Estimates for ideal, clean interfaces

Au(111) on Ta-ended Ta2AlC(0001) (211 MAX structure) | ML-predicted r2SCAN+rVV10 (remark: this method has passed no lab check, and failed one on pairs that react) | work of separation (WoS) 4 J/m2
monoclinic Te<sub>2</sub>O<sub>5</sub> (001) covered by rhombohedral Ti<sub>5</sub>Al<sub>2</sub>C<sub>3</sub> (0001) | ML-predicted r2SCAN+rVV10 (remark: this method failed a lab check: work of separation) | work of interfacial separation 3.9 J/m2
tetragonal BiOI (001) covered by rhombohedral Ca<sub>2</sub>PI (10-14) | ML-predicted r2SCAN+rVV10 | work of interfacial separation 0.3 J/m2
monoclinic PbTi<sub>3</sub>O<sub>7</sub> (101) covered by rhombohedral Sr<sub>2</sub>NBr (0001) | ML-predicted r2SCAN+rVV10 | work of interfacial separation 0.8 J/m2
tetragonal Ta<sub>2</sub>Ni (101) covered by tetragonal CuAl<sub>2</sub> (211) | ML-predicted r2SCAN+rVV10 | work of interfacial separation 4.4 J/m2
cubic CoGa (110) covered by bcc Cs (110) | ML-predicted r2SCAN+rVV10 | work of interfacial separation 1 J/m2
cubic BaO (100) covered by hcp Er (10-10) | ML-predicted r2SCAN+rVV10 (remark: this method failed a lab check: work of separation) | work of interfacial separation 1.2 J/m2
wurtzite CuI (10-10) covered by cubic InP (111)B | ML-predicted r2SCAN+rVV10 | work of interfacial separation 0.5 J/m2